A fitted model's guesses (not simulated directly):

Calculations on CaIr5 in P6/mmm with ML-DFT (r2SCAN) yield an average linear thermal expansion coefficient at 300 K of 8.0 ppm/°C.
With ML-r2SCAN with HSE06 band edges, we obtain for VSi2 on 3C-SiC(110) (remark: this method failed a lab check) an n-type Schottky barrier of 0.51 eV.
With ML-r2SCAN+U+rVV10, we obtain for LiCdNp2O8 in Cmm2 a formation energy of -2.47 eV/atom.
With ML-hybrid DFT (HSE06), we obtain for NaMgCdGaTe4 in Pna21 a predicted bandgap of 2.30 eV.